Compound & Symmetry & Method & ΔH_f [eV atom⁻¹] \\
\hline
Ag1 As1 S4 Sn1 & Imma & ML-DFT-r2SCAN & -0.3 \\
F5 Tl1 U1 & P21/c & ML-r2SCAN+U & -3.5 \\
Ba3LaSe4 & Cmmm & ML-r2SCAN+rVV10 & -2.3 \\
Au2 Hf1 N1 Sc1 & P3m1 & ML-DFT-r2SCAN & -1.1 \\
Bi2 Ge1 Y4 & I-42d & ML-r2SCAN+rVV10 & -1.0 \\
C20H18Cl4O8Zr2 & P-1 & ML-r2SCAN+rVV10 & -0.6 \\
Zr2O(PO4)2·2H2O & P-1 & ML-r2SCAN+rVV10 & -2.5 \\
Li3 O24 P6 Sn1 & P1 & ML-r2SCAN+U & -2.0 \\